Surrogate-model predictions

At the ML-estimated r2SCAN+rVV10 level, cubic BaSnO3(110) on top of monoclinic AlWO4(20-1) shows a work per unit area to separate the interface into two free surfaces of 0.8 J m⁻².
At the ML-estimated r2SCAN+rVV10 level, hexagonal Dy(10-10) on top of cubic KMgF3(100) (remark: this method failed a lab check: work of separation) shows a work per unit area to separate the interface into two free surfaces of 0.88 J m⁻².
According to ML-estimated r2SCAN+rVV10, B2 TiRe(110) on top of cubic Ba3SnO(110) has a work per unit area to separate the interface into two free surfaces of 1.64 J m⁻².
At the ML-estimated r2SCAN+rVV10 level, chalcopyrite CuBS2(101) on top of tetragonal Ca4As2O(001) shows a work per unit area to separate the interface into two free surfaces of 1.39 J m⁻².
According to ML-estimated r2SCAN+rVV10, C15 NdPt2(100) on top of orthorhombic ZrGe2(001) has a work per unit area to separate the interface into two free surfaces of 2.72 J m⁻².
At the ML-estimated r2SCAN+rVV10 level, cubic TaN(100) on top of tetragonal Cu2HgGeS4(103) (remark: this method failed a lab check: work of separation) shows a work per unit area to separate the interface into two free surfaces of 1.58 J m⁻².
According to ML-estimated r2SCAN+rVV10, Im-3m W(110) on Pm-3m Ti3InN(110) has a work per unit area to separate the interface into two free surfaces of 4.43 J m⁻².
At the ML-estimated r2SCAN+rVV10 level, fcc Ni(110) on top of orthorhombic Ca3AsN(100) (remark: this method failed a lab check: work of separation) shows a work per unit area to separate the interface into two free surfaces of 1.48 J m⁻².
According to ML-estimated r2SCAN+rVV10, Pm-3m LiTl(111) on R-3m GaGeTe(0001) (remark: this method failed a lab check: work of separation) has a work per unit area to separate the interface into two free surfaces of 0.49 J m⁻².
At the ML-estimated r2SCAN+rVV10 level, cubic NbO(100) on top of α-Pt2Si(100) shows a work per unit area to separate the interface into two free surfaces of 3.67 J m⁻².
At the ML-estimated r2SCAN+rVV10 level, Pm-3m LiTl(100) on F-43m AlP(100) (remark: this method failed a lab check: work of separation) shows a work per unit area to separate the interface into two free surfaces of 1.45 J m⁻².
According to ML-estimated r2SCAN+rVV10, cubic ScB12(110) on top of CsCl-type PrHg(110) has a work per unit area to separate the interface into two free surfaces of 3.04 J m⁻².
At the ML-estimated r2SCAN+rVV10 level, P-4m2 Si3Ge(112) [diamond structure (110)] on Fd-3m La2Hf2O7(110) shows a work per unit area to separate the interface into two free surfaces of 1.28 J m⁻².
At the ML-estimated r2SCAN+rVV10 level, tetragonal TiGa3(112) on top of HfO2(010) [Pbca] (remark: this method failed a lab check: work of separation) shows a work per unit area to separate the interface into two free surfaces of 1.86 J m⁻².
According to ML-estimated r2SCAN+rVV10, Pm-3m HoRh(100) on I4/mmm Ca4Sb2O(001) (remark: this method failed a lab check: work of separation) has a work per unit area to separate the interface into two free surfaces of 2.02 J m⁻².
According to ML-estimated r2SCAN+rVV10, C15 LuIr2(100) on top of bcc W(110) has a work per unit area to separate the interface into two free surfaces of 4.91 J m⁻².
According to ML-estimated r2SCAN+rVV10, cubic ZrN(100) on top of antifluorite Ir2P(100) has a work per unit area to separate the interface into two free surfaces of 3.94 J m⁻².
According to ML-estimated r2SCAN+rVV10, CaCu5-type ThIr5(10-10) on top of triclinic HfZrO4(001) [baddeleyite (001)] (remark: this method failed a lab check: work of separation) has a work per unit area to separate the interface into two free surfaces of 2.37 J m⁻².
At the ML-estimated r2SCAN+rVV10 level, fluorite-type PtIn2(111) on top of CsCl-type TmTl(111) shows a work per unit area to separate the interface into two free surfaces of 2.03 J m⁻².
According to ML-estimated r2SCAN+rVV10, cubic Cs2SnCl6(100) on top of tetragonal SrO2(001) has a work per unit area to separate the interface into two free surfaces of 0.19 J m⁻².
According to ML-estimated r2SCAN+rVV10, P63/mmc Ti2GaC(0001) on Pnma Ni2Si(001) has a work per unit area to separate the interface into two free surfaces of 4.61 J m⁻².
At the ML-estimated r2SCAN+rVV10 level, Pmmn TaNi3(001) on Pm-3m NdCd(110) shows a work per unit area to separate the interface into two free surfaces of 3.2 J m⁻².
According to ML-estimated r2SCAN+rVV10, cubic SrPd2(111) on top of orthorhombic Cr3C2(001) has a work per unit area to separate the interface into two free surfaces of 2.35 J m⁻².
According to ML-estimated r2SCAN+rVV10, rock-salt TbAs(100) on top of cubic TiNiSn(110) (remark: this method failed a lab check: work of separation) has a work per unit area to separate the interface into two free surfaces of 1.93 J m⁻².
At the ML-estimated r2SCAN+rVV10 level, cubic FeCo(110) on top of cubic Pd3Sn(110) shows a work per unit area to separate the interface into two free surfaces of 3.53 J m⁻².
At the ML-estimated r2SCAN+rVV10 level, I-43d Y2C3(100) on P63/mmc Be(0001) shows a work per unit area to separate the interface into two free surfaces of 2.11 J m⁻².
According to ML-estimated r2SCAN+rVV10, P63/mmc Er(0001) on Pm-3m LaPd3(100) has a work per unit area to separate the interface into two free surfaces of 3.98 J m⁻².
At the ML-estimated r2SCAN+rVV10 level, hexagonal Zr(10-11) on top of cubic TmMg(100) shows a work per unit area to separate the interface into two free surfaces of 2.56 J m⁻².
At the ML-estimated r2SCAN+rVV10 level, C2/c Cu6Sn5(100) on Fm-3m Ag(110) shows a work per unit area to separate the interface into two free surfaces of 1.83 J m⁻².
At the ML-estimated r2SCAN+rVV10 level, Pm-3m PaIr3(100) on F-43m CdS(100) (remark: this method failed a lab check: work of separation) shows a work per unit area to separate the interface into two free surfaces of 2.78 J m⁻².
According to ML-estimated r2SCAN+rVV10, cubic TaIr3(100) on top of monoclinic Co2Al9(001) has a work per unit area to separate the interface into two free surfaces of 6.13 J m⁻².
At the ML-estimated r2SCAN+rVV10 level, rock-salt InTe(110) on top of fcc Co(111) shows a work per unit area to separate the interface into two free surfaces of 1.91 J m⁻².